Rough figures, taken from calculations and perturbed at random.

The approximate HSE binding energy (E_F = E_v + E_g/2, isolated defects minus complex) for the oxygen–copper complex (O(As)–Cu(Ga)) in ZB gallium(III) arsenide is about 1.74 eV.
This section concerns F on O's site next to a vacancy of O in cubic Sc2O3 (Ia-3), whose binding energy (F(O)[-] + V(O)[0] -> (F(O)–V(O))[-], isolated defects minus complex) in approximate HSE is 0.17 eV.
The approximate HSE value of the binding energy (Al(Si)[0] + Al(Si)[0] -> (Al(Si)–Al(Si))[0], isolated defects minus complex) for the aluminum–aluminum complex (Al(Si)–Al(Si)) in alpha-quartz silicon dioxide is 0.1 eV.
The table lists the approximate HSE binding energy (E_F = E_v + E_g/2, isolated defects minus complex) for the nitrogen–aluminum complex (N(O)–Al(Ga)) in indium gallium zinc oxide (InGaZnO4) (P2/m, #10, an ordered alloy) as about -0.05 eV.
With exchange and correlation described by approximate HSE, the binding energy (C(O)[2-] + C(Si)[0] -> (C(O)–C(Si))[2-], isolated defects minus complex) for the carbon–carbon complex (C(Si)–C(O)) in α-quartz silicon dioxide (P3221, #154) (remark: C_O–C_Si(-2) has rearranged away from the named sites) is 1.30 eV.
In the approximate r²SCAN description of the vacancy–silicon complex (V(Ga)–Si(Ga)) in zinc blende gallium(III) arsenide (F-43m, #216) (remark: v_Ga can rearrange into a lower defect), the binding energy (Si(Ga)[+] + V(Ga)[2-] -> (Si(Ga)–V(Ga))[-], isolated defects minus complex) is 0.78 eV.
Next is the titanium–chlorine complex (Ti(Ga)–Cl(O)) in beta-gallia (C2/m, #12), where approximate PBE0 puts the binding energy (Cl(O)[+] + Ti(Ga)[+] -> (Cl(O)–Ti(Ga))[2+], isolated defects minus complex) at -0.98 eV.
The approximate HSE number for the binding energy (p-type limit, E_F = E_v, isolated defects minus complex) of the vacancy–hafnium complex (V(Al)–Hf(Al)) in theta-aluminium oxide (remark: v_Al(+2) can rearrange into a lower defect; the host may rearrange around v_Al(+2)) is about -0.63 eV.
In this work, the binding energy (Fermi level at the host's own trapped hole's level, isolated defects minus complex) for the strontium–carbon complex (Sr(Zr)–C(O)) in monoclinic zirconium oxide (remark: C_O–Sr_Zr(+4) is lower with its parts further apart; the host may rearrange around C_O–Sr_Zr(+4); C_O–Sr_Zr(+4) may not be converged; C_O(+6) may not be converged; the host may rearrange around Sr_Zr(+2)) at the approximate HSE level is about 0.14 eV.
Approximate HSE predicts the binding energy (Fermi level at the host's own trapped hole's level, isolated defects minus complex) for the strontium–niobium complex (Sr(Hf)–Nb(Hf)) in baddeleyite-type hafnium dioxide (remark: the host may rearrange around Nb_Hf–Sr_Hf(+2); a lower state of Nb_Hf–Sr_Hf(+2) may be missing; the host may rearrange around Sr_Hf(+2)) to be about -0.16 eV.
For the binding energy (n-type limit, E_F = E_c, isolated defects minus complex) of the vacancy–fluorine complex (V(O)–F(O)) in hafnium dioxide (HfO2) (Pca21, #29), approximate HSE yields 1.1 eV.
The approximate HSE prediction for the binding energy (C(O)[3+] + Cl(O)[+] -> (C(O)–Cl(O))[4+], isolated defects minus complex) of the chlorine–carbon complex (Cl(O)–C(O)) in corundum (aluminium oxide) (remark: C_O–Cl_O(+4) may not be converged; the host may rearrange around C_O–Cl_O(+4)) is about -0.6 eV.
Next is the nitrogen–lithium complex (N(Se)–Li(Zn)) in zinc blende ZnSe, where approximate HSE puts the binding energy (Li(Zn)[-] + N(Se)[-] + h⁺ -> (Li(Zn)–N(Se))[-], isolated defects minus complex) at about 0.87 eV.
Estimated binding energy (E_F = E_v + E_g/2, isolated defects minus complex) for the vacancy–magnesium complex (V(Al)–Mg(Al)) in corundum (aluminium oxide) (remark: Mg_Al–v_Al(-4) may not be converged; Mg_Al–v_Al can rearrange into a lower defect; v_Al can rearrange into a lower defect) (approximate HSE): about -0.7 eV.
The value we adopt for the approximate HSE binding energy (N(B)[0] + O(N)[0] -> (N(B)–O(N))[0], isolated defects minus complex) of the oxygen–nitrogen complex (O(N)–N(B)) in hexagonal boron nitride is 4.00 eV.
For a system consisting of B on Si's site next to interstitial Li in diamond cubic Si (Fd-3m), the approximate HSE binding energy (n-type limit, E_F = E_c, isolated defects minus complex) is 0.7 eV.
For reference, the approximate HSE binding energy (B(C)[+] + V(Si)[0] -> (B(C)–V(Si))[+], isolated defects minus complex) for the vacancy–boron complex (V(Si)–B(C)) in zinc blende carborundum (remark: B_C–v_Si(+1) can rearrange into a lower defect; v_Si can rearrange into a lower defect) is about 1.93 eV.
For the vacancy–scandium complex (V(O)–Sc(Hf)) in ordered Hf0.5Zr0.5O2 (Pc, #7, an ordered alloy) (remark: the host may rearrange around Sc_Hf(+1)), approximate HSE gives the binding energy (Fermi level at the host's own trapped hole's level, isolated defects minus complex) as about 0.08 eV.
